According to ML-r²SCAN+rVV10, amorphous Sb53Ge10Te37 (remark: a learned potential made the glass) has a Young's modulus of 26.1 GPa.